1. Sb (0001) on a B-ended HfB2 (0001) substrate: ML-r2SCAN+rVV10 (remark: this method failed a lab check) work of separation 1.44 J m⁻²
2. La3Si2O8Br (space group Cm, No. 8), (201) surface: ML-r²SCAN valence band maximum below the vacuum level 6.08 eV